- rhombohedral Ce<sub>4</sub>Cu<sub>2</sub>HgTe<sub>2</sub>Se<sub>3</sub> in R-3, rhombohedral: ML-r2SCAN formation enthalpy -1.46 eV atom⁻¹
- SrCdO2 in Pnma: ML-r2SCAN G 50 GPa
- monoclinic K<sub>2</sub>CaSr<sub>2</sub>O<sub>4</sub> in C2/m, monoclinic: ML-r2SCAN hole effective mass m<sub>h</sub>* 3.9 m_0
- In0.125Al0.125Ga0.75As/GaAs0.9375P0.0625 on In0.9375Ga0.0625P(110): ML-HSE06+SOC (remark: this method failed a lab check) hole barrier from In<sub>0.125</sub>Al<sub>0.125</sub>Ga<sub>0.75</sub>As into GaAs<sub>0.9375</sub>P<sub>0.0625</sub> -0.08 eV